Q: What does ML-DD-r²SCANH give for scandium disilicate (space group P43212, No. 96)?
A: The DD-r2SCANH minimum direct gap minus fundamental gap is 0.034 eV.

Q: What does ML-r²SCAN+rVV10 give for Cu2SrSnSe4 (space group I-42m, No. 121)?
A: The theoretical density is 5.42 g cm⁻³.